Estimates for ideal, clean interfaces

| Formula | Method | Remark | Work of separation [J/m²] |
|---|---|---|---|
| Fd-3m LaMg2(111) on P63/mmc WS2(0001) | surrogate r2SCAN+rVV10 | this method failed a lab check: work of separation | 1.1 |